Calculated results with some random noise added

Formula; Case; Theory; Remark; Binding energy (positive if they attract) (W_Hf(+2) + v_Zr(-1) → W_Hf–v_Zr(+1)) [eV]
Hf0.5Zr0.5O2 in hafnia's polar orthorhombic form, with Hf and Zr in alternate (001) planes; nearest-neighbour configuration of a single W atom replacing Hf and the V_Zr defect; approximate HSE06; "the host may rearrange around W_Hf–v_Zr(+1); the host may rearrange around v_Zr(-1); v_Zr can rearrange into a lower defect; a level of W_Hf–v_Zr may be missing"; 0.33